A fitted model's guesses for materials that may not exist.

formula; space group; functional; r2SCAN gap without the coupling [eV]
monoclinic Lu2MgHfO6; P21/c; ML-r²SCAN; 5.45
rhombohedral Li6PoO6; R-3; ML-r²SCAN; 2.43
tetragonal NH4AuSiSe4; I-4; ML-r²SCAN; 1.29
orthorhombic Ba2SiAg4GeSe8; I222; ML-r²SCAN; 0.48
Hg2PO3(AsO4); Cm; ML-r²SCAN; 1.63
monoclinic SrCaAlTlSn2H2; C2/m; ML-r²SCAN; 0.30
C26H32N4O8Ba; P-1; ML-r²SCAN; 2.89
W2MoTe2Se4; P3m1; ML-r²SCAN; 0.51
triclinic C14H14Hg2N2O4; P-1; ML-r²SCAN; 3.11
orthorhombic Cs2ZnI4; Pnma; ML-r²SCAN; 3.84
rhombohedral CaB6C6N12H30I; R-3; ML-r²SCAN; 3.99
triclinic Sc3Al3N5ClO; P-1; ML-r²SCAN; 2.78
cubic BaSrCaMoO6; F-43m; ML-r²SCAN; 2.51
hexagonal Sc2Si3O9; P63/m; ML-r²SCAN; 5.19
CsMnBrCl2; P4/mbm; ML-r²SCAN; 4.11
orthorhombic CsRbSb2Pt; Cmcm; ML-r²SCAN; 0.84
orthorhombic RbBaAs; Pnma; ML-r²SCAN; 1.35
triclinic C18H14ICl2PS; P-1; ML-r²SCAN; 2.90
rhombohedral Nb2O3(SeO4)2; R-3m; ML-r²SCAN; 2.77
C12H2F8N2; P21/c; ML-r²SCAN; 2.11
Ca2(SeO4)(OH)2; C2/c; ML-r²SCAN; 4.72
HgBeS2; I-42d; ML-r²SCAN; 1.92
Mo11O16(PO4); P-4m2; ML-r²SCAN; 0.42
orthorhombic La2WO6; P212121; ML-r²SCAN; 3.81
Sr3Mg4Ti2Ge3O17; P1; ML-r²SCAN; 3.78
triclinic C12H10BrN3O2S; P-1; ML-r²SCAN; 2.75
trigonal RbAlSbH; P3m1; ML-r²SCAN; 2.08
Ba6PtO5; C2/m; ML-r²SCAN; 2.55
Sr2Th2AlGa3O12; R3; ML-r²SCAN; 4.61
orthorhombic RaSeO4; Pnma; ML-r²SCAN; 4.71
monoclinic Ba3MgAl10Zn3O22; C2; ML-r²SCAN; 4.24
S2H3AgN4; C2/c; ML-r²SCAN; 3.19